Approximate values from a learned model for possibly hypothetical materials (not simulated directly)

Lu2 O13 S2 Tl1 V2 in P1, no. 1 by ML-r2SCAN+U shifted to the HSE06 gap -> reciprocal dispersive power 27.3
RbCdGaF6 in Imma by ML-r2SCAN shifted to the HSE06 gap -> reciprocal dispersive power 83
K4 O5 W1 in I4, no. 79 by ML-r2SCAN shifted to the HSE06 gap -> reciprocal dispersive power 31.6
C14H20Cu2Sn2 in P-1, no. 2 by ML-r2SCAN+rVV10 shifted to the HSE06 gap -> reciprocal dispersive power 19.7
Bi2 Ga2 K2 O7 in P-3m1, no. 164 by ML-r2SCAN shifted to the HSE06 gap -> reciprocal dispersive power 25.0
Ag2 Au5 Li3 O3 Se2 in R3, no. 146 by ML-r2SCAN shifted to the HSE06 gap+SOC -> reciprocal dispersive power 7.3
Ba2 Ca1 O6 U1 in Fm-3m, no. 225 by ML-r2SCAN shifted to the HSE06 gap -> reciprocal dispersive power 36.8
Rb1 S4 Ti1 Y1 in P-3m1, no. 164 by ML-r2SCAN+rVV10 shifted to the HSE06 gap -> reciprocal dispersive power 6.4
Mn1 Nb1 O6 Zr1 in P4_2nm, no. 102 by ML-r2SCAN+U shifted to the HSE06 gap -> reciprocal dispersive power 18.9
Ca1 Ga4 S7 in Pmn2_1, no. 31 by ML-r2SCAN+rVV10 shifted to the HSE06 gap -> reciprocal dispersive power 19.1
Hf2 La2 O5 Se2 in I4/mmm, no. 139 by ML-r2SCAN with independent particles and HSE06's gap -> reciprocal dispersive power 17.7
C12H12Mo10NiO4Cr2 in P-1, no. 2 by ML-r2SCAN+rVV10 shifted to the HSE06 gap -> reciprocal dispersive power 8.7
Mn6O7Sr5 in P1 by ML-r2SCAN+U shifted to the HSE06 gap -> reciprocal dispersive power 8.3
CoAs2F12 in P-1 by ML-r2SCAN+U+rVV10 shifted to the HSE06 gap -> reciprocal dispersive power 80
Pb2MgS2I2 in C2/m by ML-r2SCAN+rVV10 shifted to the HSE06 gap -> reciprocal dispersive power 9.6
F7 K3 Zr1 in Cm, no. 8 by ML-r2SCAN shifted to the HSE06 gap -> reciprocal dispersive power 87
Na2Cu2Si4O11 in P-1 by ML-r2SCAN shifted to the HSE06 gap -> reciprocal dispersive power 46.7
CsK3Co2F10 in Pnma by ML-r2SCAN shifted to the HSE06 gap -> reciprocal dispersive power 41.2
C4 Ca1 O12 Zn3 in R32, no. 155 by ML-r2SCAN shifted to the HSE06 gap -> reciprocal dispersive power 60.9
F6 K2 Te1 in P-62m, no. 189 by ML-r2SCAN+U shifted to the HSE06 gap -> reciprocal dispersive power 43.7
(C12H14B2)Br2 in P-1 by ML-r2SCAN+rVV10 shifted to the HSE06 gap -> reciprocal dispersive power 19.4
C32H30Zn2La4O8 in P-1, no. 2 by ML-r2SCAN+rVV10 shifted to the HSE06 gap -> reciprocal dispersive power 23.1
Al2 Ca3 O6 in I4/mmm, no. 139 by ML-r2SCAN shifted to the HSE06 gap -> reciprocal dispersive power 49.5
Cs2 O12 Pd1 Te3 in Cm, no. 8 by ML-r2SCAN shifted to the HSE06 gap -> reciprocal dispersive power 12.0
K2Cr2O7 in P-1 by ML-r2SCAN shifted to the HSE06 gap -> reciprocal dispersive power 17.9
K1 O6 Ta1 W1 in R3, no. 146 by ML-r2SCAN shifted to the HSE06 gap -> reciprocal dispersive power 22.6
F7 O1 S3 Sb3 in P2_1/m, no. 11 by ML-r2SCAN+rVV10 shifted to the HSE06 gap -> reciprocal dispersive power 12.2
K1 Li1 O4 Se1 in C2, no. 5 by ML-r2SCAN shifted to the HSE06 gap -> reciprocal dispersive power 58.2
Ba5 Ge4 O21 Sn4 in C2/c, no. 15 by ML-r2SCAN shifted to the HSE06 gap -> reciprocal dispersive power 40.7
Au1 Ge28 H28 N14 in P-1, no. 2 by ML-r2SCAN+rVV10 shifted to the HSE06 gap -> reciprocal dispersive power 11.4
H4 Na2 O7 Te2 in P-1, no. 2 by ML-r2SCAN shifted to the HSE06 gap+SOC -> reciprocal dispersive power 29.3
O10 P2 Rb4 U1 in P4_2/nmc, no. 137 by ML-r2SCAN shifted to the HSE06 gap -> reciprocal dispersive power 42.4